Estimated by a model fitted to DFT

formula & space group & case & method & remark & result \\
\hline
alpha-aluminium oxide & - & complex of an oxygen self-interstitial and a calcium substitutional on aluminum & ML-estimated DFT-HSE06 & - & binding energy (positive if they attract) (between neutral defects) 1.56 eV \\
beta-silicon carbide & - & complex of a strontium substitutional on silicon and an oxygen substitutional on carbon & ML-DFT-HSE06 & shallow levels aren't counted & transition level above valence band (+1/0) 0.53 eV \\
monoclinic hafnium dioxide & - & complex of a zirconium substitutional on hafnium and a tellurium substitutional on oxygen & surrogate DFT-HSE06 & - & binding energy (positive if they attract) (between neutral defects) 0.16 eV \\
wurtzite gallium(III) nitride & P6$_3$mc & complex of a silicon substitutional on nitrogen and a manganese substitutional on gallium & ML-predicted DFT-HSE06 & - & binding energy (positive if they attract) (Mn_Ga(0) + Si_N(0) → Mn_Ga–Si_N(0)) 1.42 eV \\
baddeleyite (zirconium oxide) & - & complex of the cobalt interstitial and a sodium substitutional on zirconium & surrogate DFT-HSE06 & - & binding energy (positive if they attract) (between neutral defects) 7.03 eV \\
wurtzite AlN & P63mc & Sn on Al's site next to interstitial O & surrogate DFT-HSE06 & - & binding energy (positive if they attract) (Sn_Al(-1) + O_i(-2) → Sn_Al–O_i(-3)) -0.12 eV \\